Predictions of a model fitted to DFT for known or invented materials.

[ML-r2SCAN and HSE06] Sr2Ir(OH)8 (space group P21/c): optical permittivity ε_opt = 3.00
[ML-r²SCAN] hexagonal La₅Cu₁₀Si₁₆Mo (space group No. 187): shear modulus = 65 GPa
[ML-r2SCAN+rVV10] C12H16FNO4 (space group P-1): compression modulus = 13.6 GPa
[ML-HSE06 with spin–orbit coupling] InAlN (12.5% In)/InAlN (6.25% In), coherently strained to (0001)-oriented AlN (remark: this method failed a lab check): electron barrier from In₀.₁₂₅Al₀.₈₇₅N into In₀.₀₆₂₅Al₀.₉₃₇₅N = 0.41 eV
[ML-r2SCAN+rVV10] (101̄0) trigonal PbMnTa₂N₂O₄ surface (space group No. 147): E_vac − E_VBM = 4.56 eV
[ML-HSE06] rhombohedral Gd₄Ba₃O₉ (space group No. 146): estimated energy band gap = 4.69 eV
[ML-r2SCAN+U] rhombohedral Tl₂Si₂O₅ (space group No. 155): compression modulus = 33.6 GPa
[ML-r²SCAN] monoclinic BeLi₇NaCl₁₀ (space group No. 12): effective mass of electrons = 0.50 m_0
[ML-r2SCAN+rVV10] bilayer Al2Ge2O5(OH)4 (remark: this method failed a lab check): reversible work of separation per unit interface area = 0.402 J/m2
[ML-r²SCAN] melt-quenched amorphous Cu₀.₅₄Ca₀.₄₆ (remark: a learned potential made the glass): density = 3.72 g cm⁻³
[ML-r²SCAN] cubic U₃PbTl₄O₁₂ (space group No. 229): compression modulus = 108 GPa
[ML-r²SCAN] orthorhombic Fe₂Hf₂Y₅Ge₂C₂ (space group No. 65): plasma frequency = 1.92 eV
[ML-r2SCAN+rVV10 with HSE06 band edges] InAs(110) [F4̄3m] with a PbO(100) [Pbcm] overlayer, fit 2: hole barrier from PbO into InAs = -0.59 eV
[ML-r2SCAN+rVV10] orthorhombic BiIn₂Cs₄Sb₃ (space group No. 63): compression modulus = 15.1 GPa
[ML-HSE06] YNi2PaO6 (space group P21/c): E_form = -2.74 eV atom⁻¹
[ML-r²SCAN] (023) monoclinic Ga₁₆In₇TlN₂₄ surface (space group No. 6): specific surface energy = 1.65 J/m2